# Output of a DFT surrogate for possibly hypothetical materials (not simulated directly)

the WTa–ZrO2 interface was studied in ML-r²SCAN (remark: a learned potential made the glass), where its unrelaxed W_ad equals 3.57 J/m².